Predictions of a model fitted to DFT for real and hypothetical materials:

1. Mg(H2PO2)2 (Pmma): ML-r²SCAN+rVV10 electron mass (along c) 1.24 m_e
2. Rb2PbMgO4 (Pmmn, #59): ML-DFT-r2SCAN electron mass (along c) 0.52 m_e
3. Rb3Tl3SnGe3Br14 (P212121, #19): ML-r²SCAN+rVV10 electron mass (along c) 0.97 m_e
4. InTiPdF6 (P3): ML-r²SCAN+U+rVV10 electron mass (along c) 15.0 m_e
5. Sr2SnTe4 (Ama2): ML-r²SCAN+rVV10 electron mass (along c) 0.33 m_e
6. Tl2PdI2Br2 (Pmm2, #25): ML-r²SCAN+rVV10 electron mass (along c) 0.42 m_e
7. SrP10 (Cmc21, #36): ML-DFT-r2SCAN electron mass (along c) 0.89 m_e
8. NbFe3(PO4)3 (C2/c, #15): ML-r²SCAN+U electron mass (along c) 6.7 m_e
9. Sr2MnO3 (P-1, #2): ML-r²SCAN+U electron mass (along c) 0.44 m_e
10. Ba2ZnSiS5 (Cmc21, #36): ML-r²SCAN+rVV10 electron mass (along c) 0.77 m_e
11. Sc3NiGaS7 (P222, #16): ML-DFT-r2SCAN electron mass (along c) 3.8 m_e
12. C3H3IO2 (Cmce): ML-r²SCAN+rVV10 electron mass (along c) 1.88 m_e